Estimates from a network trained on simulations (not first-principles results).

[ML-r2SCAN+rVV10] amorphous Ta72Y28 oxide (remark: a learned potential made the glass): formation energy = -3.26 eV/atom
[ML-r2SCAN+rVV10] amorphous Y–Lu–Nb–O (20.1 at.% Y, 10.4 at.% Lu, 6.7 at.% Nb and 62.7 at.% O) (remark: a learned potential made the glass): formation energy = -3.64 eV/atom